ML estimates for materials that may not exist (not calculations):

| crystal | symmetry | theory | mean electron effective mass [m_e] |
|---|---|---|---|
| RuTe3 | P21/c | ML-r2SCAN+rVV10 | 0.74 |